Estimates from a network trained on simulations (not simulated directly):

* Sr$_3$Si$_3$P$_2$H$_4$ [P$\bar{4}$], evaluated at temperature T = 300 K: ML-r2SCAN frequency at 90% cumulative lattice thermal conductivity 105 cm⁻¹